A fitted model's guesses (not first-principles results).

When Bi₃O₂(AsO₄)₂ (space group #2) is calculated with ML-DFT-r2SCAN, the energy of formation is -1.32 eV/atom.
We ran ML-DFT-r2SCAN on the (110) surface of SrSnO3 (space group I4/mmm) (from the bulk band edges) and found that its ionization energy is 6.02 eV.
When Pt(111) on TiO2(001) (anatase structure) is calculated with ML-r2SCAN+rVV10 with HSE06 band edges, the electron barrier is 0.76 eV.
When LiH₃PO₃Cl (space group #14) is calculated with ML-DFT-r2SCAN (remark: without LO-TO splitting), the top optical phonon is 3178 cm-1.
When amorphous Co72B24W4 is calculated with ML-DFT-r2SCAN (remark: a learned potential made the glass), the density is 8.99 g/cm³.
When TiC₂N₆H₁₂F₆ (space group #12) is calculated with ML-DFT-HSE06, the predicted band gap is 4.67 eV.
When crystalline Nb₃Y/amorphous Al₂O₃ is calculated with ML-DFT-r2SCAN (remark: a learned potential made the glass), the unrelaxed work of separation is 3.69 J/m².
When LaNbO₄ (lanthanum orthoniobate) (space group #15) is calculated with ML-DFT-r2SCAN, the bulk modulus is 122 GPa.